Note: every value here is a machine-learned estimate of the named method's result; none was calculated or measured. Some random noise has been added.

Q: What is the ML-HSE E_bind for neutral defects (energy released on pairing) for a hafnium–titanium defect pair (Hf(La)–Ti(i)) in rhombohedral perovskite lanthanum aluminum oxide? A: about 3.06 eV.
Q: What is the ML-HSE E_bind for neutral defects (energy cost of separating the pair) for a Mg–Mn defect pair (Mg_{In}–Mn_{In}) in bixbyite diindium trioxide (#206)? A: 1.23 eV.
Turning to the Fe_i defect placed at the Sc$_3$Si$_5$ (AlB2 type with ordered vacancies)-on-SiGe (110) interface (remark: an idealized interface), the ML-r²SCAN segregation energy (negative when the best interface site is more stable than a site inside the semiconductor) amounts to -3.1 eV.
Estimated relaxed separation energy per unit area for a film of Pt (001) on zircon-structured HfSiO$_4$ (100) with B at 13.6 atoms per nm² at the interface (remark: this method failed a lab check: a work of adhesion's change between two substrates) (ML-r2SCAN+rVV10): 1.45 J m⁻².
For reference, the ML-HSE pair binding energy (energy cost of separating the pair) for neutral pair from neutral constituents for a C interstitial complexed with W substituting for Sn in rutile stannic oxide (P4₂/mnm, #136) is 0.12 eV.
Entry for a pair of adjacent defects in MoTe$_2$ monolayer comprising F on the Mo sublattice and one Ti atom adsorbed on the sheet: ML-HSE pair binding energy (neutral charge states, negative if unbound) = 3.60 eV.
If ML-r²SCAN is used for the NiSi$_2$/Si (110) heterointerface hosting one Mg atom in place of a host Si atom (remark: an idealized interface), the resulting segregation energy is about -3.42 eV.
For an interstitial Sc atom at an interface site in the BaSi$_6$ (relaxed from COD 8103027)/Si (001) stack (remark: an idealized interface), we find the ML-r²SCAN interface segregation energy (referenced to the dopant inside the semiconductor, negative if the best interface site attracts it) to be -0.9 eV.
The ML-HSE data give the stepwise interstitial binding energy for diamond cubic Si (Fd-3m) containing the Hf interstitial attached to a dopant-vacancy complex of composition SV (remark: all defects neutral) as about 3.03 eV.
Estimated interface segregation energy (lowest-energy interface site minus semiconductor bulk site) for Cr at an interstitial site in the interfacial region of Co/Ge (110) (remark: an idealized interface) (ML-r²SCAN): -3.81 eV.
With the ML-HSE functional, the binding energy (positive if they attract) (between neutral defects) for the (Sr_{Si} + Cᵢ) complex in zincblende Si₀.₅Ge₀.₅ (atomically ordered alloy) works out to 1.67 eV.
The ML-HSE value of the Eb (energy cost of separating the pair) for neutral defects for a Hf–Pd defect pair (Hf(i)–Pd(i)) in HfO4Zr (No. 7, ordered alloy) is 1.56 eV.
With ML-HSE, the binding energy (positive if they attract) (between neutral defects) for a nearest-neighbor Na_Mo–Sc_Mo pair in molybdenite (MoS2) (P63/mmc, hexagonal) is 0.6 eV.
Note on the W (110)/rhombohedral trifluoride-structured AlF$_3$ (01$\bar{1}$2) boundary decorated with 4.2 atoms/nm² of Zr (remark: this method failed a lab check: a work of adhesion's change between two substrates): work of separation (relaxed separated slabs minus the joined interface, per unit area, with the impurity on its preferred side) with ML-r2SCAN+rVV10 is about 1.3 J m⁻².
